Rough figures, taken from calculations and perturbed at random

1. polar orthorhombic HfO2, Mo_int with charge +2: approximate r2SCAN (remark: If the spin changes on the way, to 2 unpaired electrons, the barrier in r2SCAN could be as low as 2.79 eV; If the spin changes on the way, to 2 unpaired electrons, the barrier in HSE06 could be as low as 2.98 eV) migration barrier (along [1 0 0]) 2.87 eV